Surrogate-model predictions

Task: estimate the ML-predicted r2SCAN+rVV10 result for Fm-3m YSb(100) on Cmcm BaPd(111).
Answer: separation work 1.1 J m-2

Task: estimate the ML-predicted r2SCAN+rVV10 result for Cmcm NaAlF4(010) on Cmcm MgTi2O5(001).
Answer: separation work 0.77 J m-2

Task: estimate the ML-predicted r2SCAN+rVV10 result for NbGa₃(112) on top of Mg(0001).
Answer: separation work 2.01 J m-2

Task: estimate the ML-predicted r2SCAN+rVV10 result for Ti₃AlC₂(0001) on top of CuAu₃(110).
Answer: separation work 4.09 J m-2

Task: estimate the ML-predicted r2SCAN+rVV10 result for Pm-3n W(110) on C2/m Ta2Te3(20-1).
Answer: separation work 1.56 J m-2

Task: estimate the ML-predicted r2SCAN+rVV10 result for ThIr₅(11-21) on top of Cr₃C(010).
Answer: separation work 6.04 J m-2

Q: What does ML-predicted r2SCAN+rVV10 give for Cmcm ScGe2(021) on Fm-3m Ca(110)?
A: The separation work is 2.12 J m-2.

Task: estimate the ML-predicted r2SCAN+rVV10 result for SrHg(100) on top of ZnAl₂O₄(110) (remark: this method failed a lab check: work of separation).
Answer: separation work 1.45 J m-2

Task: estimate the ML-predicted r2SCAN+rVV10 result for Sc₅Si₃(10-10) on top of NaCl(100) (remark: this method failed a lab check: work of separation).
Answer: separation work 0.57 J m-2

Task: estimate the ML-predicted r2SCAN+rVV10 result for K₃P(0001) on top of PtS₂(0001).
Answer: separation work 0.64 J m-2

Task: estimate the ML-predicted r2SCAN+rVV10 result for Cd(10-10) on top of Mg₂Si(110) (remark: this method failed a lab check: work of separation).
Answer: separation work 1.19 J m-2

Q: What does ML-predicted r2SCAN+rVV10 give for Fm-3m KH(100) on Pnma NdRhO3(001)?
A: The separation work is 1.12 J m-2.

Q: What does ML-predicted r2SCAN+rVV10 give for the Rh(001)/Re-terminated ReB₂(0001) interface (remark: this method has passed no lab check, and failed one on pairs that react)?
A: The ideal work of separation (W_sep) is 6.05 J m-2.

Task: estimate the ML-predicted r2SCAN+rVV10 result for Al(111) on TiSi(110) (FeB structure) (remark: this method has passed no lab check, and failed one on pairs that react).
Answer: ideal work of separation (W_sep) 2.1 J m-2

Q: What does ML-predicted r2SCAN+rVV10 give for Fm-3m Co2FeAl(100) on Pm-3m TmAu(100)?
A: The separation work is 3.56 J m-2.

Q: What does ML-predicted r2SCAN+rVV10 give for NbP(103) on top of Au(110)?
A: The separation work is 2.01 J m-2.